Crystal & Functional & Remark & Zero-frequency dielectric constant \\
\hline
amorphous aluminum hafnium silicon oxynitride (Hf/(Al+Hf+Si) = 0.27, Si/(Al+Hf+Si) = 0.15, N/(N+O) = 0.35) & ML-DFT-r2SCAN & a learned potential made the glass & 12.2 \\
amorphous Si68Ca32 oxynitride with 50% N & ML-DFT-r2SCAN & a learned potential made the glass & 9.7 \\
amorphous Ge60Se12Te19S9 & ML-DFT-r2SCAN & a learned potential made the glass & 25.1 \\
amorphous Al0.57Ge0.33Ta0.1O1.765 & ML-DFT-r2SCAN & a learned potential made the glass & 9.2 \\
amorphous Se85Zn10Ag5 oxide & ML-DFT-r2SCAN & a learned potential made the glass & 10.1 \\
amorphous Bi0.73Si0.19Zr0.08O1.635 & ML-DFT-r2SCAN & a learned potential made the glass & 22.6 \\
amorphous B0.64Si0.26Zr0.1O1.68 & ML-DFT-r2SCAN & a learned potential made the glass & 4.55 \\
amorphous Ta0.85Y0.15O2.35 & ML-DFT-r2SCAN & a learned potential made the glass & 18.7 \\
amorphous Al66Si25N9 oxynitride with 25% N & ML-DFT-r2SCAN & a learned potential made the glass & 8.6 \\
amorphous Si0.74Ge0.26O2 & ML-DFT-r2SCAN & a learned potential made the glass & 4.20 \\
amorphous Si60Al40 oxide & ML-DFT-r2SCAN & a learned potential made the glass & 5.06 \\
amorphous Al0.83Pb0.17O1.42 & ML-DFT-r2SCAN & a learned potential made the glass & 10.5 \\